Machine-learning estimates, not calculations

* ScRh3(111) [Pm-3m]/CuAu3(111) [Pm-3m]: surrogate r²SCAN+rVV10 interface separation energy 3.65 J m⁻²
* rock salt-type lithium fluoride (110) covered by AgMg(110): surrogate r²SCAN+rVV10 (remark: this method failed a lab check: a work of adhesion's change between two substrates) work of interfacial separation per unit area 0.68 J m⁻²
* molybdenum dioxide (10-1) [P21/c]/tungsten mononitride (0001) [P-6m2]: surrogate r²SCAN+rVV10 interface separation energy 4.2 J m⁻²
* nickel monoboride (111) [Cmcm]/bismuth niobate (110) [Pnna]: surrogate r²SCAN+rVV10 (remark: this method failed a lab check: work of separation) interface separation energy 1.25 J m⁻²
* Pm-3m ScAl3(110) on Fm-3m ZrB12(110): surrogate r²SCAN+rVV10 interface separation energy 3.68 J m⁻²
* Pm-3m LaMg(110) on Pmc21 InGaN2(010) [wurtzite (10-10)]: surrogate r²SCAN+rVV10 (remark: this method failed a lab check: work of separation) interface separation energy 3.07 J m⁻²
* trimolybdenum silicide (111) [Pm-3n]/YZn(111) [Pm-3m]: surrogate r²SCAN+rVV10 interface separation energy 3.21 J m⁻²
* Zr5Te6(10-11) [P-3m1]/magnesium germanium arsenide (001) [I-42d]: surrogate r²SCAN+rVV10 (remark: this method failed a lab check: work of separation) interface separation energy 1.04 J m⁻²
* NdCd(111) [Pm-3m]/tungsten disilicide (001) [I4/mmm]: surrogate r²SCAN+rVV10 interface separation energy 2.84 J m⁻²
* Hf3AlN(010) [Cmcm]/TmTl(110) [Pm-3m]: surrogate r²SCAN+rVV10 interface separation energy 2.92 J m⁻²
* R-3c Al2O3(0001) on R-3m KSmS2(0001): surrogate r²SCAN+rVV10 interface separation energy 0.74 J m⁻²
* P4mm PbTiO3(100) on P21/c Ca3WO6(001): surrogate r²SCAN+rVV10 interface separation energy 2.94 J m⁻²
* silver(110) [Fm-3m]/nickel nitride (0001) [P6322]: surrogate r²SCAN+rVV10 interface separation energy 2.7 J m⁻²
* HoHg(100) [Pm-3m]/Mg2NF(001) [I41/amd]: surrogate r²SCAN+rVV10 (remark: this method failed a lab check: work of separation) interface separation energy 1.48 J m⁻²
* indium(001) [I4/mmm]/SrTiN2(001) [P4/nmm]: surrogate r²SCAN+rVV10 (remark: this method failed a lab check: work of separation) interface separation energy 0.71 J m⁻²
* niobium carbide (100) [Fm-3m]/diiron boride (001) [I4/mcm]: surrogate r²SCAN+rVV10 interface separation energy 3.85 J m⁻²
* BaMg2Sb2(0001) [P-3m1]/lithium iodide (100) [Fm-3m]: surrogate r²SCAN+rVV10 interface separation energy 0.44 J m⁻²
* Im-3m Fe(110) on P63/mmc Lu(0001): surrogate r²SCAN+rVV10 interface separation energy 3.96 J m⁻²
* TiGa3(001) [I4/mmm]/indium arsenide (100) [F-43m]: surrogate r²SCAN+rVV10 (remark: this method failed a lab check: work of separation) interface separation energy 2.12 J m⁻²
* tungsten(110) [Im-3m]/Sc3InN(110) [Pm-3m]: surrogate r²SCAN+rVV10 interface separation energy 2.77 J m⁻²
* cadmium uranate (010) [Cmmm]/aluminum niobate (001) [C2/m]: surrogate r²SCAN+rVV10 interface separation energy 0.86 J m⁻²
* barium hexafluorostannate (11-20) [R-3]/thulium oxysulfide (0001) [P-3m1]: surrogate r²SCAN+rVV10 interface separation energy 0.78 J m⁻²
* P63/mmc Cd(10-10) on Fm-3m NaI(100): surrogate r²SCAN+rVV10 (remark: this method failed a lab check: work of separation) interface separation energy 0.27 J m⁻²
* lanthanum hafnate (110) [Fd-3m]/MgTe2O5(001) [Pbcn]: surrogate r²SCAN+rVV10 interface separation energy 0.8 J m⁻²
* I4/mmm MoSi2(001) on I4/mcm Ba3SiO5(001): surrogate r²SCAN+rVV10 (remark: this method failed a lab check: work of separation) interface separation energy 1.45 J m⁻²
* PdCu3(111) [Pm-3m]/titanium disulfide (0001) [P-3m1]: surrogate r²SCAN+rVV10 (remark: this method failed a lab check: work of separation) interface separation energy 1.5 J m⁻²
* YAg(110) [Pm-3m]/barium bismuthate (111) [C2/m]: surrogate r²SCAN+rVV10 (remark: this method failed a lab check: work of separation) interface separation energy 3.88 J m⁻²
* NbGa3(101) [I4/mmm]/Nb6C5(110) [C2/m]: surrogate r²SCAN+rVV10 interface separation energy 3.22 J m⁻²
* neodymium(0001) [P63/mmc]/magnesium diboride (0001) [P6/mmm]: surrogate r²SCAN+rVV10 interface separation energy 4.43 J m⁻²
* titanium(0001) [P63/mmc]/Pd20Te7(11-20) [R-3]: surrogate r²SCAN+rVV10 interface separation energy 4.11 J m⁻²
* zirconium carbide (100) [Fm-3m]/rhenium(10-10) [P63/mmc]: surrogate r²SCAN+rVV10 interface separation energy 3.6 J m⁻²
* F-43m ScAuSn(100) on R-3m CuGaO2(01-12): surrogate r²SCAN+rVV10 interface separation energy 1.19 J m⁻²